Surrogate-model predictions

ML-r²SCAN+rVV10 gives V₃Sb(110) on a ZnO(101̄0) substrate (remark: this method failed a lab check: work of separation) a work of interfacial separation of 3.39 J m⁻².
ML-r²SCAN+rVV10 predicts that RbSmSe₂(101̄4) on a BiAlO₃(112̄0) substrate has a work of interfacial separation of 0.99 J m⁻².
ML-r²SCAN+rVV10 gives Pnnm CrB4(100) on F-43m TiNiSn(110) (remark: this method failed a lab check: work of separation) a work of interfacial separation of 4.16 J m⁻².
ML-r²SCAN+rVV10 gives InBi(102) on a ScAlO₃(100) substrate (remark: this method failed a lab check: work of separation) a work of interfacial separation of 0.54 J m⁻².